Learned estimates of DFT results (not first-principles results).

ML-r²SCAN+rVV10 with HSE06 band edges predicts that P63/mmc SrAgP(10-10) on Fd-3m Si(100), fit 4 has a valence band offset of SrAgP with respect to Si of 0.46 eV.